Si₀.₁₂₅Ge₀.₈₇₅–Si₀.₈₇₅Sn₀.₁₂₅ heterointerface, strained to Ge (110) by ML-HSE06 + spin-orbit coupling (remark: this method failed a lab check) -> VBM of Si₀.₁₂₅Ge₀.₈₇₅ relative to Si₀.₈₇₅Sn₀.₁₂₅ 0.33 eV
W with Re in solid solution (600 K) by ML-r²SCAN -> free energy change per solute atom on segregation from the bulk to grain boundaries -0.57 eV
Ge2TeSe (R3m), Ga on Ge's site by ML-r²SCAN+rVV10 with HSE06 band edges (remark: further charges may be stable) -> (-/0) acceptor level above the valence band 0.00 eV
Ti₁₇O₂₄N₆ (#5) by ML-HSE06 -> ε∞ 6.65
AcLi₂KN₂ (#139) by ML-r²SCAN -> effective mass of electrons 0.33 m₀
WNa₄Se₄S (#4) by ML-r²SCAN+D4 -> shear modulus 8.1 GPa
Hf-La-Nb-O glass (cation ratio Hf:La:Nb = 47:37:16) by ML-r²SCAN+rVV10 (remark: a learned potential made the glass) -> Young's modulus (Y) 105 GPa
interface between Mo(110) and BN(110) (zinc blende structure) by ML-r²SCAN+rVV10 with HSE06 band edges -> Ec − EF at the interface 3.23 eV